Surrogate-model predictions

formula & symmetry & case & theory & remark & result \\
\hline
tetragonal TiSrO3 & - & complex formed by Fe on the Ti site and Y on the Ti site (FeTi–YTi) & estimated HSE06 & - & binding energy (positive if they attract) (between neutral defects) 0.61 eV \\
4H-SiC & - & diffusion of interstitial Mo, +2 charge state & estimated r2SCAN & - & migration barrier 2.98 eV \\
monoclinic ZnGaInO4 & P2/m, No. 10 & complex formed by Li on the Zn site and Mn on the Ga site (LiZn–MnGa), ordered mixed crystal & ML-estimated HSE06 & - & binding energy (positive if they attract) (between neutral defects) 1.05 eV \\
α-quartz SiO2 & - & complex formed by an O vacancy defect and a C interstitial (Vac_O–C_i) & ML-predicted HSE06 & shallow levels aren't counted & transition level below conduction band (+2/+1) 5.4 eV \\